Formula & Theory & Remark & Predicted optical band gap (Tauc) [eV] \\
\hline
melt-quenched amorphous La$_{0.96}$P$_{0.04}$O$_{x}$ & ML-r2SCAN with HSE06's shift & a learned potential made the glass; this method failed a lab check & 4.84 \\
melt-quenched amorphous In$_{0.55}$Se$_{0.23}$Zr$_{0.22}$ & ML-r2SCAN with HSE06's shift & a learned potential made the glass; this method failed a lab check & 1.37 \\
melt-quenched amorphous Al$_{0.54}$Ba$_{0.17}$Si$_{0.16}$Sc$_{0.13}$O$_{x}$ & ML-r2SCAN with HSE06's shift & a learned potential made the glass; this method failed a lab check & 6.00 \\
melt-quenched amorphous Bi$_{0.73}$Pb$_{0.27}$O$_{x}$ & ML-r2SCAN with HSE06's shift & a learned potential made the glass; this method failed a lab check & 2.85 \\
melt-quenched amorphous yttrium magnesium silicon oxynitride (Y$_{0.68}$Mg$_{0.22}$Si$_{0.1}$O$_{1.195}$N$_{0.163}$) & ML-r2SCAN with HSE06's shift & a learned potential made the glass; this method failed a lab check & 4.05 \\
melt-quenched amorphous silicon magnesium boron zirconium oxynitride (Si$_{0.63}$Mg$_{0.2}$B$_{0.09}$Zr$_{0.08}$O$_{1.212}$N$_{0.362}$) & ML-r2SCAN with HSE06's shift & a learned potential made the glass; this method failed a lab check & 4.68 \\
amorphous Ge37Sn18Te31Se14 & ML-r2SCAN with HSE06's shift & a learned potential made the glass; this method failed a lab check & 0.41 \\
melt-quenched amorphous aluminum zirconium oxynitride (Al$_{0.8}$Zr$_{0.2}$O$_{1.244}$N$_{0.237}$) & ML-r2SCAN with HSE06's shift & a learned potential made the glass; this method failed a lab check & 4.50 \\
melt-quenched amorphous Nb$_{0.69}$Si$_{0.16}$Ca$_{0.15}$O$_{x}$ & ML-r2SCAN with HSE06's shift & a learned potential made the glass; this method failed a lab check & 4.34 \\
amorphous Si74Mg21Y5 oxide & ML-r2SCAN with HSE06's shift & a learned potential made the glass; this method failed a lab check & 6.56 \\
amorphous Si77Cu14Lu9 oxide & ML-r2SCAN with HSE06's shift & a learned potential made the glass; this method failed a lab check & 4.94 \\
amorphous Si71Al29 oxynitride with 34% N & ML-r2SCAN with HSE06's shift & a learned potential made the glass; this method failed a lab check & 5.50 \\
melt-quenched amorphous lanthanum magnesium oxynitride (La$_{0.93}$Mg$_{0.07}$O$_{0.586}$N$_{0.586}$) & ML-r2SCAN with HSE06's shift & a learned potential made the glass; this method failed a lab check & 2.61 \\
amorphous Ti82Te18 oxide & ML-r2SCAN with HSE06's shift & a learned potential made the glass; this method failed a lab check & 3.76 \\
melt-quenched amorphous Te$_{0.45}$S$_{0.31}$As$_{0.24}$ & ML-r2SCAN with HSE06's shift & a learned potential made the glass; this method failed a lab check & 0.83 \\
amorphous La47Zr26Hf20Sc7 oxide & ML-r2SCAN with HSE06's shift & a learned potential made the glass; this method failed a lab check & 5.27 \\
melt-quenched amorphous Ba$_{0.73}$Sr$_{0.24}$Al$_{0.03}$O$_{x}$ & ML-r2SCAN with HSE06's shift & a learned potential made the glass; this method failed a lab check & 3.46 \\
melt-quenched amorphous Ge$_{0.39}$Ga$_{0.37}$Se$_{0.24}$ & ML-r2SCAN with HSE06's shift & a learned potential made the glass; this method failed a lab check & 0.77 \\
melt-quenched amorphous silicon aluminum hafnium oxynitride (Si$_{0.56}$Al$_{0.27}$Hf$_{0.17}$O$_{1.356}$N$_{0.339}$) & ML-r2SCAN with HSE06's shift & a learned potential made the glass; this method failed a lab check & 4.93 \\
amorphous Si66Mg28Al6 oxide & ML-r2SCAN with HSE06's shift & a learned potential made the glass; this method failed a lab check & 6.30 \\
melt-quenched amorphous Se$_{0.79}$Ge$_{0.13}$Te$_{0.08}$ & ML-r2SCAN with HSE06's shift & a learned potential made the glass; this method failed a lab check & 1.42 \\
melt-quenched amorphous zirconium aluminum oxynitride (Zr$_{0.63}$Al$_{0.37}$O$_{1.275}$N$_{0.36}$) & ML-r2SCAN with HSE06's shift & a learned potential made the glass; this method failed a lab check & 3.81 \\
melt-quenched amorphous Ge$_{0.56}$Ca$_{0.39}$B$_{0.05}$O$_{x}$ & ML-r2SCAN with HSE06's shift & a learned potential made the glass; this method failed a lab check & 4.59 \\
melt-quenched amorphous Pb$_{0.5}$Ge$_{0.32}$Ga$_{0.11}$Se$_{0.07}$ & ML-r2SCAN with HSE06's shift & a learned potential made the glass; this method failed a lab check & 0.64 \\
melt-quenched amorphous Se$_{0.52}$Ge$_{0.26}$As$_{0.22}$ & ML-r2SCAN with HSE06's shift & a learned potential made the glass; this method failed a lab check & 1.34 \\
melt-quenched amorphous Te$_{0.48}$S$_{0.3}$Ge$_{0.22}$ & ML-r2SCAN with HSE06's shift & a learned potential made the glass; this method failed a lab check & 0.86 \\
melt-quenched amorphous zirconium yttrium oxynitride (Zr$_{0.51}$Y$_{0.49}$O$_{0.361}$N$_{0.929}$) & ML-r2SCAN with HSE06's shift & a learned potential made the glass; this method failed a lab check & 2.79 \\
melt-quenched amorphous Te$_{0.54}$In$_{0.27}$Se$_{0.19}$ & ML-r2SCAN with HSE06's shift & a learned potential made the glass; this method failed a lab check & 0.88 \\
melt-quenched amorphous Ti$_{0.54}$Se$_{0.44}$Sb$_{0.02}$ & ML-r2SCAN with HSE06's shift & a learned potential made the glass; this method failed a lab check & 2.46 \\
amorphous Si67Al28B5 oxide & ML-r2SCAN with HSE06's shift & a learned potential made the glass; this method failed a lab check & 6.78 \\
melt-quenched amorphous S$_{0.56}$Sb$_{0.22}$Se$_{0.13}$Ge$_{0.09}$ & ML-r2SCAN with HSE06's shift & a learned potential made the glass; this method failed a lab check & 1.88 \\
amorphous Sn67Ga23W10 oxide & ML-r2SCAN with HSE06's shift & a learned potential made the glass; this method failed a lab check & 2.98 \\